Machine-learning estimates for materials that may not exist (not first-principles results)

When Cs2TlFeF6 in Cc is calculated with ML-r²SCAN+U (remark: without LO-TO splitting), the highest-frequency Γ mode without LO–TO splitting is 519 cm⁻¹.
When CsZrCu2AgTe5Se5 in No. 63 is calculated with ML-r²SCAN+rVV10 (remark: without LO-TO splitting), the highest-frequency Γ mode without LO–TO splitting is 244 cm⁻¹.
We ran ML-r2SCAN on Ag2AlBSe4 in No. 82 (remark: without LO-TO splitting) and found that its highest-frequency Γ mode without LO–TO splitting is 521 cm⁻¹.
When K2TlGaTe4 in No. 121 is calculated with ML-r2SCAN (remark: without LO-TO splitting), the highest-frequency Γ mode without LO–TO splitting is 202 cm⁻¹.
When Sr4AlTaO8 in No. 65 is calculated with ML-r2SCAN (remark: without LO-TO splitting), the highest-frequency Γ mode without LO–TO splitting is 827 cm⁻¹.
When Hf2VTe2 in No. 150 is calculated with ML-r²SCAN+rVV10 (remark: without LO-TO splitting), the highest-frequency Γ mode without LO–TO splitting is 251 cm⁻¹.
When Sc2SiO5 in C2/c is calculated with ML-r2SCAN (remark: without LO-TO splitting), the highest-frequency Γ mode without LO–TO splitting is 1011 cm⁻¹.
We ran ML-r²SCAN+U on Al6Ni2Ge14B7O39 in No. 14 (remark: without LO-TO splitting) and found that its highest-frequency Γ mode without LO–TO splitting is 1350 cm⁻¹.
When Cs3MnCl5 in I4/mcm is calculated with ML-r²SCAN+U+rVV10 (remark: without LO-TO splitting), the highest-frequency Γ mode without LO–TO splitting is 311 cm⁻¹.
We ran ML-r2SCAN on Lu2CdS4 in No. 122 (remark: without LO-TO splitting) and found that its highest-frequency Γ mode without LO–TO splitting is 330 cm⁻¹.
We ran ML-r²SCAN+rVV10 on Zn2SnGeAs4 in No. 9 (remark: without LO-TO splitting) and found that its highest-frequency Γ mode without LO–TO splitting is 273 cm⁻¹.
We ran ML-r2SCAN on Pr2HfS5 in No. 62 (remark: without LO-TO splitting) and found that its highest-frequency Γ mode without LO–TO splitting is 352 cm⁻¹.